Machine-learning estimates, not calculations

surrogate r2SCAN predicts that interstitial Mo diffusion in Si2N2O (Cmc21) (orthorhombic, charge 0) has an activation energy for migration of 0.55 eV.
ML-HSE06 predicts that C on O's site next to interstitial Be in rhombohedral LaAlO3 has an energy gain upon C_O(-1) + Be_i(+2) → C_O–Be_i(+1) of 1.41 eV.
ML-estimated HSE06 predicts that a nearest-neighbor pair of S replacing an O atom and a La_Al substitution in alpha-Al2O3 (R-3c) has a defect-pair binding energy for La_Al(0) + S_O(+2) → La_Al–S_O(+2) of 1.39 eV.
estimated HSE06 gives a nearest-neighbor pair of a Li_i interstitial and a Ti_Ga substitution in β-Ga2O3 (remark: shallow levels aren't counted) a ε(+2/+1) above the valence band maximum of 3.11 eV.